Approximate values: calculated results with some random noise added.

In the case of Zr on La's site next to a vacancy of La in hexagonal La2O3 (P-3m1) (remark: the host may rearrange around Zr_La–v_La(+1); the host may rearrange around Zr_La–v_La(0)), the (1+/0) charge transition level above the VBM from approximate r2SCAN is 0.07 eV.
If you need the (3+/2+) charge transition level above the VBM for B at the Al position complexed with C at the N position in AlN (remark: B_Al–C_N(+3) has rearranged away from the named sites), approximate r2SCAN gives about 0.5 eV.
At the approximate HSE06 level, the (2+/0) charge transition level above the VBM for F at the O position complexed with Si at the Al position in rhombohedral LaAlO3 (R-3c, #167) (remark: at or just beyond a band edge in HSE06) is 5.40 eV.
The approximate r2SCAN number for the (1+/0) charge transition level above the VBM of Al at the Zr position in HfZrO4 (Pc, #7, ordered alloy structure) (remark: the host may rearrange around Al_Zr(+1)) is about -0.18 eV.
For a system consisting of Te at the As position complexed with a vacant Ga site in GaAs, the approximate r2SCAN (1-/2-) charge transition level above the VBM is about 0.4 eV.
The value we adopt for the approximate PBE0 (1-/2-) charge transition level above the VBM of Ca at the Hf position complexed with Nb at the Hf position in monoclinic HfO2 (P2_1/c, #14) is 4.57 eV.
The approximate HSE06 result for the (1-/2-) charge transition level above the VBM of F at the C position complexed with vanadium at the Si position in 4H-SiC (P6_3mc, #186) (remark: at or just beyond a band edge in HSE06) is 3.15 eV.
The approximate HSE06 data give the (0/1-) charge transition level above the VBM for N at the Se position complexed with Nb at the W position in 2H-WSe2 as 0.0 eV.
Approximate PBE0 (3-/4-) charge transition level above the VBM for Ge at the Al position complexed with Zr at the Al position in alpha-Al2O3 (remark: some electrons of Ge_Al–Zr_Al(-3) may be the host's own; some electrons of Ge_Al–Zr_Al(-4) may be the host's own; Ge_Al–Zr_Al(-4) may not be converged; the host may rearrange around Ge_Al–Zr_Al(-4)): 8.49 eV.
In the approximate r2SCAN description of Be at the Ga position complexed with N at the O position in beta-Ga2O3 (remark: Be_Ga–N_O(+1) is lower with its parts further apart), the (1+/1-) charge transition level above the VBM is 0.61 eV.
For the (0/2-) charge transition level above the VBM of Al on Hf's site next to Y on Hf's site in HfZrO4 (Pc, an ordered alloy) (remark: the host may rearrange around Al_Hf–Y_Hf(0)), approximate r2SCAN yields about 0.79 eV.
In this work, the (2+/1+) charge transition level above the VBM for Si at the Al position complexed with a vacant Al site in AlN at the approximate PBE0 level is 0.8 eV.
Method: approximate HSE06; property: (0/1-) charge transition level above the VBM; structure: Nb on Hf's site in monoclinic HfO2 (P21/c); value: about 4.67 eV.
Checked the approximate r2SCAN (1+/0) charge transition level above the VBM for N at the O position complexed with Sn at the Ga position in InGaZnO4 (P2/m, #10, ordered alloy structure) and got about 0.55 eV.
Applied to Be at the B position complexed with a vacant B site in hexagonal BN (remark: Be_B–v_B(-3) may not be converged; Be_B–v_B(-4) may not be converged; Be_B–v_B can rearrange into a lower defect), approximate PBE0 gives the (3-/4-) charge transition level above the VBM as 5.7 eV.
Entry for interstitial O next to interstitial O in HfZrO4 (Pc, an ordered alloy): approximate PBE0 (2+/0) charge transition level above the VBM = 1.4 eV.
The (2+/0) charge transition level above the VBM obtained with approximate HSE06 for Ta at the Hf position complexed with H in an interstitial position in ferroelectric orthorhombic HfO2 is about 3.85 eV.
